Estimated by a model fitted to DFT

Q: What does ML-HSE06 give for a complex of Se in place of one Si atom and Si in place of one C atom in 4H-SiC (space group P63mc) (remark: shallow levels aren't counted)?
A: The +1/0 level, VBM-referenced is 2.08 eV.